| formula | symmetry | method | negative of the ratio of the real to the imaginary part of the permittivity at 633 nm |
|---|---|---|---|
| La2ScHfPt2 | #72 | ML-r²SCAN | 0.07 |
| BaAu2Pd5 | #71 | ML-r²SCAN | 0.16 |
| SrAuZn2Al | #44 | ML-r²SCAN | 0.86 |
| Sr12Ca4La2H6Rh | #166 | ML-r²SCAN | 0.68 |
| ScNi6Zn5 | Cmmm | ML-r²SCAN | 0.32 |
| La3Ba2Ag3 | #160 | ML-r²SCAN | 0.47 |
| Y4Ni3Ag | #25 | ML-r²SCAN | 0.24 |
| Ba3Mg3In2Ga | P-62m | ML-r²SCAN | 0.23 |
| Sr2FeAuCr4 | Amm2 | ML-r²SCAN | 0.06 |
| Zn2CuPd3 | #65 | ML-r²SCAN | 0.46 |
| Ba5Yb6In9Cu2Ni3 | #156 | ML-r²SCAN | 0.25 |
| CaSrPd2Ga4 | Amm2 | ML-r²SCAN | 0.51 |
| Zr4NbIr3 | #123 | ML-r²SCAN | 0.27 |
| Mg4Co | #72 | ML-r²SCAN | 0.58 |
| Y5La4Mg | #123 | ML-r²SCAN | 0.22 |
| BaLa11Zn2Cr6Au26 | #147 | ML-r²SCAN | 0.31 |
| Ca2Au3Al5 | #72 | ML-r²SCAN | 0.62 |
| Ba4Mg6Al3Ga | #12 | ML-r²SCAN | 0.22 |
| PdPtTe | #11 | ML-r²SCAN | 0.22 |
| Ca2Mg4CoSi2Pt5 | #8 | ML-r²SCAN | 0.34 |
| AgMg2Al2 | #129 | ML-r²SCAN | 0.97 |
| LaFeMn3Cu | #187 | ML-r²SCAN | 0.15 |
| AuCuPd2 | Pmc21 | ML-r²SCAN | 0.47 |
| YScRuPt | #216 | ML-r²SCAN | 0.45 |
| SnIn6Bi2 | #123 | ML-r2SCAN+rVV10 | 1.21 |
| ScPdAu2Al2 | #225 | ML-r²SCAN | 0.68 |
| Sc2Pd2Zn3 | #12 | ML-r²SCAN | 0.47 |
| CaLaCo | #123 | ML-r²SCAN | 0.26 |
| Sr2Au6V | Fm-3m | ML-r²SCAN | 0.32 |
| Y2Pt4GaSn3 | #115 | ML-r²SCAN | 0.28 |
| Pt2Ir | #63 | ML-r²SCAN | 0.89 |
| BaAu2GaSn | #129 | ML-r²SCAN | 0.46 |